* Al0.76W0.24OxNy glass (N/(N+O) = 0.47): ML-DFT-r2SCAN (remark: a learned potential made the glass) static dielectric constant 11.7
* Nb0.86Ba0.07Ge0.07O2.36 glass: ML-DFT-r2SCAN (remark: a learned potential made the glass) static dielectric constant 21.6
* Ta0.38Hf0.33Al0.29O2.045 glass: ML-DFT-r2SCAN (remark: a learned potential made the glass) static dielectric constant 15.4
* Zn0.74W0.21Ge0.05O1.47 glass: ML-DFT-r2SCAN (remark: a learned potential made the glass) static dielectric constant 13.1
* Hf0.65Si0.29Al0.06O1.97 glass: ML-DFT-r2SCAN (remark: a learned potential made the glass) static dielectric constant 12.6
* In0.46Ge0.4W0.14O1.91 glass: ML-DFT-r2SCAN (remark: a learned potential made the glass) static dielectric constant 12.0
* amorphous Si70Zn21B9 oxynitride with 30% N: ML-DFT-r2SCAN (remark: a learned potential made the glass) static dielectric constant 6.41
* amorphous B52Ni27Zr21 oxide: ML-DFT-r2SCAN (remark: a learned potential made the glass) static dielectric constant 9.4
* Na0.81Sr0.19OxNy glass (N/(N+O) = 0.83): ML-DFT-r2SCAN (remark: a learned potential made the glass) static dielectric constant 12.5
* Si0.59Sn0.34Ga0.07O1.965 glass: ML-DFT-r2SCAN (remark: a learned potential made the glass) static dielectric constant 6.79
* amorphous Si65Co18P17 oxide: ML-DFT-r2SCAN (remark: a learned potential made the glass) static dielectric constant 4.67
* As39La34Sb27 glass: ML-DFT-r2SCAN (remark: a learned potential made the glass) static dielectric constant 27.3
* Ta0.52Ti0.26Te0.16Nb0.06O2.29 glass: ML-DFT-r2SCAN (remark: a learned potential made the glass) static dielectric constant 21.6
* Ta0.74Al0.26O2.24 glass: ML-DFT-r2SCAN (remark: a learned potential made the glass) static dielectric constant 14.6
* As18Se82 glass: ML-DFT-r2SCAN (remark: a learned potential made the glass) static dielectric constant 9.4
* As30Ge7Se46Zr17 glass: ML-DFT-r2SCAN (remark: a learned potential made the glass) static dielectric constant 15.4
* Ge23P11S30Se36 glass: ML-DFT-r2SCAN (remark: a learned potential made the glass) static dielectric constant 7.29
* amorphous Ta63Ti16Ge14Hf7 oxide: ML-DFT-r2SCAN (remark: a learned potential made the glass) static dielectric constant 17.4
* H8La92 glass (density 2.391 g/cm³): ML-DFT-r2SCAN (remark: a learned potential made the glass) static dielectric constant 17.1
* Zr0.7Ba0.24Hf0.06O1.76 glass: ML-DFT-r2SCAN (remark: a learned potential made the glass) static dielectric constant 19.9
* amorphous Y43Hf42Al15 oxide: ML-DFT-r2SCAN (remark: a learned potential made the glass) static dielectric constant 17.7
* amorphous Sn58Ga19In15Ti8 oxide: ML-DFT-r2SCAN (remark: a learned potential made the glass) static dielectric constant 14.9
* Ge24Se64Te12 glass: ML-DFT-r2SCAN (remark: a learned potential made the glass) static dielectric constant 9.4
* amorphous Si72Al20Ge5Co3 oxide: ML-DFT-r2SCAN (remark: a learned potential made the glass) static dielectric constant 4.47
* amorphous Te57Ni43 oxide: ML-DFT-r2SCAN (remark: a learned potential made the glass) static dielectric constant 16.6
* S22Se24Ta54 glass: ML-DFT-r2SCAN (remark: a learned potential made the glass) static dielectric constant 18.1
* La0.44Si0.4Zn0.16OxNy glass (N/(N+O) = 0.3): ML-DFT-r2SCAN (remark: a learned potential made the glass) static dielectric constant 17.4
* Ge0.68Ta0.25Hf0.07O2.125 glass: ML-DFT-r2SCAN (remark: a learned potential made the glass) static dielectric constant 9.0
* Si0.69Nb0.27B0.04O2.115 glass: ML-DFT-r2SCAN (remark: a learned potential made the glass) static dielectric constant 6.07
* H17N38O7Zr38 glass (density 2.879 g/cm³): ML-DFT-r2SCAN (remark: a learned potential made the glass) static dielectric constant 21.2
* amorphous As36Sb13Ca5Se46: ML-DFT-r2SCAN (remark: a learned potential made the glass) static dielectric constant 16.2
* Al0.41Ti0.36La0.23O1.68 glass: ML-DFT-r2SCAN (remark: a learned potential made the glass) static dielectric constant 18.1